Machine-learning estimates, not calculations

[ML-DFT-HSE06] zinc-blende SiGe, C incorporated on the Ge sublattice neighboring a Li interstitial, an ordered alloy: Eb (energy cost of separating the pair) for neutral defects = -0.14 eV